Surrogate-model predictions

## Ta(110) [Im3̄m]/TbPO₄(110) [I4₁/amd] interface
ML-estimated r2SCAN+rVV10 results
remark: this method failed a lab check: work of separation
ideal work of separation: 1.7 J m-2